Surrogate-model predictions

ML-predicted HSE06 run on corundum (Al2O3), substitutional Si on the Al site as a nearest neighbour of the Li-on-Al substitution (remark: shallow levels aren't counted) finished: transition level above valence band (-1/-3) = 7.77 eV
ML-estimated HSE06 run on monoclinic ZrO2 (P21/c), Co interstitial beside C at an O site (remark: shallow levels aren't counted) finished: E(+1/0) − E_VBM = 2.77 eV
ML-estimated HSE06 run on zircon-type ZrSiO4, Al_Si-B_Si pair (remark: shallow levels aren't counted) finished: +1/0 level, VBM-referenced = 0.46 eV
ML-estimated HSE06 run on polar orthorhombic HfO2, nearest-neighbour pair of a single Ba atom replacing Hf and an interstitial Mn atom (remark: shallow levels aren't counted) finished: energy of the -1/-2 transition above the valence band top = 4.1 eV
ML-estimated HSE06 run on 4H-SiC, selenium in place of one silicon atom paired with a carbon vacancy (remark: shallow levels aren't counted) finished: transition level above valence band (+3/+2) = 0.1 eV
ML-HSE06 run on bixbyite In2O3 (Ia-3), Be on In's site next to La on In's site (remark: shallow levels aren't counted) finished: +1/0 thermodynamic level (from VBM) = 1.04 eV
surrogate HSE06 run on zinc-blende ZnSe, interstitial Cl next to substitutional Ti on the Zn site (remark: shallow levels aren't counted) finished: ε(+1/0) − E_V = 1.3 eV
ML-estimated HSE06 run on c-BN, W atom occupying a B site paired with interstitial H (remark: shallow levels aren't counted) finished: thermodynamic charge transition level (+4/+2) from the valence band = 0.85 eV
ML-HSE06 run on β-Si3N4 (P63/m), O on N's site next to Sr on Si's site (remark: shallow levels aren't counted) finished: -1/-3 ionization level above the VBM = 5.37 eV
surrogate HSE06 run on wurtzite GaN (P63mc), Cl on N's site next to a vacancy of Ga (remark: shallow levels aren't counted) finished: position of the +2/+1 level above the VBM = 0.46 eV
ML-estimated HSE06 run on α-quartz SiO2, Mg at a Si site beside Ag in place of one Si atom (remark: shallow levels aren't counted) finished: transition level above valence band (-2/-3) = 4.61 eV
surrogate HSE06 run on cubic GaSb, F on Sb's site next to Si on Ga's site (remark: shallow levels aren't counted) finished: energy of the +1/-1 transition above the valence band top = 0.42 eV
ML-estimated HSE06 run on α-quartz GeO2, In-on-Ge substitution directly beside one Na atom in place of a host Ge atom (remark: shallow levels aren't counted) finished: thermodynamic +1/0 level above the valence band = 1.3 eV
surrogate HSE06 run on rhombohedral LaAlO3, Sn on Al's site next to interstitial F (remark: shallow levels aren't counted) finished: thermodynamic +1/0 level above the valence band = 0.71 eV
ML-predicted HSE06 run on wurtzite AlN, nearest-neighbour pair of one Cl atom in place of a host N atom and substitutional W on the Al site (remark: shallow levels aren't counted) finished: ε(+5/+4) − E_V = 0.75 eV
estimated HSE06 run on ceria (CeO2) (Fm-3m), Ce at an O site paired with substitutional La on the Ce sublattice (remark: shallow levels aren't counted) finished: transition level above valence band (+4/+2) = 2.37 eV